Machine-learning estimates, not calculations

We ran surrogate HSE06 on an extra O atom between lattice sites adjacent to Ba substituting for Hf in monoclinic HfO2 (P21/c) and found that its binding energy when E_F lies at the conduction band's bottom is 0.04 eV.
When C occupying one Al site paired with the Na interstitial at nearest-neighbour distance in alpha-Al2O3 (R-3c) is calculated with ML-HSE06, the binding energy, neutral complex from neutral partners is 4.52 eV.
We ran ML-HSE06 on vacancy-mediated cobalt diffusion in SiC (P63mc) (4H, on Si's site, paired with a vacancy of Si, charge -1) and found that its migration energy is 4.07 eV.
We ran estimated HSE06 hybrid DFT on Sn on Al's site next to interstitial vanadium (V, which isn't a vacancy) in wurtzite AlN (P63mc) and found that its binding energy (positive if they attract) (between neutral defects) is 1.64 eV.
When a zirconium vacancy next to a vacancy on the zirconium site in monoclinic ZrO2 is calculated with surrogate HSE06, the binding energy of the complex formed via v_Zr(-2) + v_Zr(-1) → v_Zr–v_Zr(-3) is 1.4 eV.